Estimates, from a fitted model

Columns: ML-estimated ionization potential [electron volts]; ML-estimated thermal expansion coefficient α [10⁻⁶ K⁻¹]
K2Sb4PtC4F2: 4.96 24
Mn1.55Sn0.45N2: 4.76 8
AlSeF7: 9.91 29
Xe0.9Co0.1: 7.73 44
Cs3Au2I9: 6.17 42
NiSbS3: 5.74 14
Zn3CaTe4: 5.84 11
Ca3Bi2S6: 5.69 14
Ba0.86La0.14SnO3 (Pm-3m): 6.37 9
Ca3.33Y0.67Bi3: 3.89 16
Rb7W3Cl19: 5.61 32
CH6NPdCl3: 6.69 28
CuNa12Au2F4O8: 4.56 25
Ba0.94La0.06SnO3: 6.62 9
CeMg3Sb3: 4.56 13
La(InSe2)3: 6.15 14
Sn2H13C3N2Cl8: 7.09 31
Cd3Br2S2: 7.29 19
ZrS0.19Se1.81: 6.24 14
Ti0.8Pt0.2Cl2 (P-3m1): 6.13 24
H5SnC2SN6Cl: 7.42 24
Zn1.1Sn0.9As2: 5.31 7.1
OI2: 6.24 33
YbGaGe2O7: 7.22 4.5
TeI2 (Pnma): 5.73 32
TlI7In2: 6.46 26
BaNd2Se4: 5.24 13
Li0.3Zn0.7Ge1.2Ga0.8P3: 5.63 6.5
ZnCd6Se7: 6.56 4.6
AlC2H6SeBr3: 6.41 29
Rb3TbCl6: 7.23 32
Zn1.44Sn0.56N2: 5.69 6.0